Calculated results with some random noise added

approximate HSE06 run on monoclinic ordered Hf0.5Zr0.5O2 in No. 7, Mg–vacancy complex (Mg_Hf–V_O), alloy with ordered site occupancy finished: binding energy (positive if they attract) (Mg_Hf(-2) + v_O(0) → Mg_Hf–v_O(-2)) = 0.58 eV
approximate HSE06 run on w-aluminum nitride, B–N complex (B_Al–N_i) finished: binding energy (positive if they attract) (B_Al(0) + N_i(0) → B_Al–N_i(0)) = 2.27 eV
approximate HSE06 run on hexagonal lanthanum oxide in No. 164, O-vacancy-assisted migration of O-site S, q = +2 finished: migration barrier (within the (0 0 1) plane) = 1.7 eV
approximate HSE06 run on α-alumina in No. 167, Mg–N complex (Mg_Al–N_O) (remark: Mg_Al–N_O(-2) is lower with its parts further apart) finished: transition level below conduction band (-1/-2) = 4.34 eV
approximate HSE06 run on monoclinic hafnium oxide, oxygen divacancy (V_O–V_O) finished: transition level above valence band (+3/+2) = 3.58 eV
approximate HSE06 run on wurtzite gallium nitride, F–F complex (F_N–F_i) (remark: F_i can rearrange into a lower defect) finished: binding energy (positive if they attract) (Fermi level at mid-gap) = 2.44 eV
approximate HSE06 run on monoclinic IGZO in No. 10, Sn–W complex (Sn_In–W_In), alloy with ordered site occupancy (remark: Sn_In–W_In(+4) may not be converged; W_In(+3) may not be converged) finished: binding energy (positive if they attract) (Fermi level at the valence band's top) = -1.02 eV
approximate HSE06 run on monoclinic ZrO2 in P21/c, Sr on Zr's site next to interstitial F (remark: Sr_Zr–F_i(0) can rearrange into a lower defect; the host may rearrange around Sr_Zr–F_i(0); Sr_Zr–F_i(-1) can rearrange into a lower defect; the host may rearrange around Sr_Zr–F_i(-1); Sr_Zr–F_i can rearrange into a lower defect) finished: transition level above valence band (0/-1) = 0.39 eV
approximate r2SCAN run on ordered zinc-blende In0.5Ga0.5As in No. 115, Ru diffusing interstitially, q = +1, unpaired electrons: 1 (remark: The search reached its limit of time before it had tried every likely hop, so a lower path is likelier than usual) finished: migration barrier (within the (0 0 1) plane) = 1.1 eV
approximate HSE06 run on cubic yttrium oxide, Ge–vacancy complex (Ge_Y–V_O) finished: binding energy (positive if they attract) (Ge_Y(+1) + v_O(+2) → Ge_Y–v_O(+3)) = 0.84 eV
approximate HSE06 run on zinc-blende gallium antimonide in No. 216, vacancy–H complex (V_Sb–H_i) (remark: v_Sb–H_i can rearrange into a lower defect) finished: transition level above valence band (+2/0) = 0.42 eV
approximate r2SCAN run on zinc-blende gallium arsenide in No. 216, O diffusing interstitially, q = 0 finished: migration barrier (in all three dimensions) = 2.27 eV
approximate HSE06 run on rhombohedral lanthanum aluminate in No. 167, N–vacancy complex (N_O–V_Al) (remark: the host may rearrange around v_Al(-1)) finished: binding energy (positive if they attract) (N_O(+3) + v_Al(-1) → N_O–v_Al(+2)) = 5.82 eV
approximate HSE06 run on zinc-blende SiGe in F-43m, P on Ge's site next to a vacancy of Si, an ordered alloy finished: transition level above valence band (-1/-2) = 0.93 eV
approximate HSE06 run on cubic carbon in No. 227, Al–H complex (Al_C–H_i) finished: binding energy (positive if they attract) (Al_C(-1) + H_i(+1) → Al_C–H_i(0)) = 2.12 eV
approximate HSE06 run on 4H-SiC in P63mc, Ti on Si's site next to interstitial C finished: binding energy (positive if they attract) (Ti_Si(0) + C_i(0) → Ti_Si–C_i(0)) = 1.18 eV
approximate r2SCAN run on bixbyite indium oxide in No. 206, In-vacancy-assisted migration of In-site Be, q = -4 (remark: The guest and the vacancy have formal charges of one sign, so they may repel, and be kept together only by the definition) finished: migration barrier (in all three dimensions) = 1.72 eV
approximate HSE06 run on c-silicon, Se–vacancy pair (Se_Si–V_Si) finished: binding energy (positive if they attract) (Se_Si(0) + v_Si(-1) → Se_Si–v_Si(-1)) = 2.11 eV
approximate HSE06 run on cuprite cuprous oxide in No. 224, C diffusing interstitially, q = 0 (remark: In r2SCAN the search met a form with two or more host atoms on other elements' sites, 1.3 eV under the path's top) finished: migration barrier (in all three dimensions) = 2.6 eV
approximate r2SCAN run on zircon-type hafnium silicate in No. 141, Be diffusing interstitially, q = +2 finished: migration barrier (along [0 0 1]) = 0.61 eV
approximate HSE06 run on α-quartz SiO2 in P3221, C on O's site next to interstitial F (remark: C_O–F_i(+3) can rearrange into a lower defect; C_O–F_i(+3) may not be converged; C_O–F_i can rearrange into a lower defect; the host may rearrange around C_O–F_i(+3)) finished: transition level above valence band (+3/+1) = 1.11 eV
approximate r2SCAN run on fcc silver in No. 225, C diffusing interstitially finished: migration barrier (in all three dimensions) = 1.24 eV
approximate HSE06 run on BN in F-43m, Si on B's site next to interstitial H finished: binding energy (positive if they attract) (Si_B(+1) + H_i(+1) → Si_B–H_i(+2)) = -0.32 eV
approximate HSE06 run on zinc-blende indium phosphide in No. 216, In-vacancy-assisted migration of In-site Si, q = -2 finished: migration barrier (in all three dimensions) = 2.5 eV